A fitted model's guesses for materials that may not exist (not first-principles results)

With ML-r2SCAN+rVV10, we obtain for CuZn(110) on top of ZnAl2O4(001) (spinel type) (remark: this method failed a lab check) a work of separation of 0.73 J/m².
With ML-r2SCAN meta-GGA, we obtain for Pt2RhY5 [No. 55] an estimated band gap of 0.00 eV.
Calculations on C5H5BBrNO2 [No. 14] with ML-r2SCAN+U and HSE06 yield a static dielectric constant of 3.96.
Calculations on Pb(001) on top of MoSi2(110) (molybdenum disilicide type) with ML-r2SCAN+rVV10 (remark: this method failed a lab check) yield a work of separation of 1.37 J/m².
With ML-r2SCAN meta-GGA, we obtain for Ga2Si12Bi8O41 [No. 156] (at T = 300 K) an isotopically pure lattice thermal conductivity of 1.99 W/(m K).
Calculations on amorphous 89SiO2–4.7La2O3–6.3MgO (mol%) with ML-r2SCAN meta-GGA (remark: a learned potential made the glass) yield a formation energy of -2.99 eV/atom.
Calculations on Nb2Ga9Ca8CsSi6TeO42 [No. 5] with ML-DFT (PBEsol) yield a formation energy of -2.52 eV per atom.
Calculations on amorphous C76B24 oxynitride with 51% N with ML-r2SCAN+rVV10 (remark: a learned potential made the glass) yield a Young's modulus of 75 GPa.
With ML-r2SCAN+rVV10, we obtain for two-layer VRuTe4 (remark: this method failed a lab check) a work of separation of 0.383 J/m².
With ML-r2SCAN meta-GGA, we obtain for the a-ZrO2/crystalline MoWC2 interface (remark: a learned potential made the glass) a unrelaxed work of separation of 1.54 J/m².
With ML-r2SCAN meta-GGA, we obtain for Tc7TiMgCs7O31 [No. 88] a hole mass of 32 m_e.
Calculations on a-Zr18Ga23Se15Te44 with ML-r2SCAN+rVV10 (remark: a learned potential made the glass) yield a Young's modulus of 32.8 GPa.